ML-r2SCAN+rVV10 with HSE06 band edges gives monolayer SnS₂ supported on Ru (101̄0) (remark: this method failed a lab check) a barrier height ΦBn of 0.83 eV.
ML-r2SCAN, quasi-harmonic to first order gives C9 K1 Sc2 Ta7 [P4/mmm] a r2SCAN-calculated average linear thermal expansivity at T = 300 K of 7.0 ppm/°C.
ML-HSE06 hybrid DFT gives the (0001) surface of MgGa2GeN4 [R-3] (from the bulk band edges) an ionization potential (IP) of 5.54 eV.
ML-HSE06 hybrid DFT gives Ni5 Te3 [Pmmn] a predicted VBM–CBM gap of 0.00 eV.
ML-HSE06 with spin–orbit coupling gives the MgTe₀.₁₂₅S₀.₈₇₅/In₀.₃₇₅Al₀.₀₆₂₅Ga₀.₅₆₂₅As₀.₆₂₅P₀.₃₇₅ heterojunction (substrate: Al₀.₅Ga₀.₅As(001)) (remark: this method failed a lab check) a valence band lineup (MgS₀.₈₇₅Te₀.₁₂₅ measured from In₀.₃₇₅Al₀.₀₆₂₅Ga₀.₅₆₂₅As₀.₆₂₅P₀.₃₇₅) of -1.46 eV.
ML-r2SCAN+rVV10 predicts that Ga2GeSe4 [P-3m1] has a predicted VBM–CBM gap of 0.52 eV.
ML-r2SCAN+rVV10 predicts that Sb(0001) on OsO2(110) (rutile structure) (remark: this method failed a lab check) has a W_sep of 1.28 J/m^2.
ML-r2SCAN+rVV10 predicts that amorphous Sn54Sc46 oxide (remark: a learned potential made the glass) has a mass per unit volume of 5.47 g/cm3.